Estimated by a model fitted to DFT

{"compound": "4H-SiC", "system": "Pt–C complex (Pt(C)–C(Si))", "method": "ML-HSE06", "remark": "shallow levels aren't counted", "double acceptor level (-1/-2) above Ev [eV]": 3.09}
{"compound": "zinc-blende Si0.5Ge0.5", "system": "Ni–F complex (Ni(i)–F(i)), modeled as an ordered alloy", "method": "ML-estimated HSE06", "remark": "shallow levels aren't counted", "donor level (+1/0) above Ev [eV]": 0.37}
{"compound": "GaN", "system": "Nb–Cd complex (Nb(Ga)–Cd(Ga))", "method": "ML-estimated HSE06", "binding energy for Cd(Ga)′ + Nb(Ga)• → (Cd(Ga)–Nb(Ga))× (energy cost of separating the pair) [eV]": 0.7}
{"compound": "orthorhombic Si2N2O", "space_group": "Cmc21, No. 36", "system": "vacancy–W complex (V(Si)–W(Si))", "method": "ML-predicted HSE06", "binding energy for Fermi level in the middle of the gap (energy cost of separating the pair) [eV]": 2.89}